{"formula": "monolayer GaSe on 1T-TaS2", "xc": "ML-r2SCAN+rVV10 with HSE06 band edges", "remark": "this method failed a lab check", "Ec − EF at the interface [eV]": 1.8}
{"formula": "Ba3CeCrAu4Se2S8 (101) surface", "sg": "P1", "xc": "ML-r2SCAN+rVV10", "γ_surf [J m-2]": 0.5}
{"formula": "ordered PbHf0.5Ti0.5O3 (01-12) surface", "sg": "R3", "xc": "ML-r²SCAN", "ionisation energy [eV]": 5.5}
{"formula": "Tl2CaSe2", "sg": "Ibam", "xc": "ML-r2SCAN+rVV10", "bulk modulus [GPa]": 26}